Machine-learning estimates, not calculations

cubic TbHg (110)/orthorhombic Cu₃Sn (100) junction; estimated r2SCAN+rVV10; W_sep: 2.2 J m⁻²
rhombohedral Ni₃Se₂ (101̄1)/monoclinic Gd₃BiO₃ (100) junction; estimated r2SCAN+rVV10 (remark: this method failed a lab check: work of separation); W_sep: 1 J m⁻²
CsCl-type SmRh (110)/cubic TaIr₃ (110) junction; estimated r2SCAN+rVV10; W_sep: 4.1 J m⁻²
P63/mmc Re(10-11) on Fm-3m LaTe(100); estimated r2SCAN+rVV10; W_sep: 2.1 J m⁻²
Fm-3m ZrN(100) on I41md NbP(103); estimated r2SCAN+rVV10; W_sep: 2 J m⁻²
P-6m2 WC(11-20) on I-42d AgAlS2(103); estimated r2SCAN+rVV10 (remark: this method failed a lab check: work of separation); W_sep: 2.5 J m⁻²
β′-TaRu (110)/hexagonal La (0001) junction; estimated r2SCAN+rVV10; W_sep: 3 J m⁻²
cubic RbCl (100)/tetragonal CdZnTe₂ (100) [zincblende (110)] junction; estimated r2SCAN+rVV10; W_sep: 0.2 J m⁻²
rhombohedral PtTe (0001)/α-Mg₃Sb₂ (101̄1) junction; estimated r2SCAN+rVV10 (remark: this method failed a lab check: work of separation); W_sep: 0.5 J m⁻²
WC-type ZrTe (112̄0)/β-ZrMo₂O₈ (201̄) junction; estimated r2SCAN+rVV10 (remark: this method failed a lab check: work of separation); W_sep: 1.8 J m⁻²
orthorhombic Ba₂ZnSb₂ (110)/InSe (0001) (P6₃/mmc) junction; estimated r2SCAN+rVV10; W_sep: 0.3 J m⁻²
tetragonal SrGa₄ (101)/TaN (101̄0) (P6̄2m) junction; estimated r2SCAN+rVV10; W_sep: 2.8 J m⁻²